- WSc2B5(130) surface in Cmcm: ML-r2SCAN work function 4.06 eV
- Mo8V6Hf3As12N8(100) surface in Cmce: ML-r2SCAN surface energy 1.27 J/m2